Values estimated by a neural network for materials that may not exist:

ML-r²SCAN run on TiVMo4 (space group R3) finished: formation energy per atom = -0.10 eV per atom
ML-r²SCAN+rVV10 run on Ca3Hg3Se2S2O2 (space group Iba2, orthorhombic) finished: formation energy per atom = -1.58 eV per atom
ML-r²SCAN run on Na25Ti12CN23 (space group P1) finished: formation energy per atom = -0.90 eV per atom
ML-r²SCAN+U+rVV10 run on MgNiH12C4I4O8 (space group P-1, triclinic) finished: formation energy per atom = -0.86 eV per atom
ML-r²SCAN run on Ta6Cr3P (space group R-3, rhombohedral) finished: formation energy per atom = -0.14 eV per atom
ML-r²SCAN run on Ca2Rh3CuAl4 (space group P-4m2, tetragonal) finished: formation energy per atom = -0.70 eV per atom
ML-r²SCAN+rVV10 run on K6Cr3P6Se7S14 (space group P1, triclinic) finished: formation energy per atom = -0.81 eV per atom
ML-r²SCAN run on Ta4Nb8Zn3S16O8 (space group P2/m) finished: formation energy per atom = -1.71 eV per atom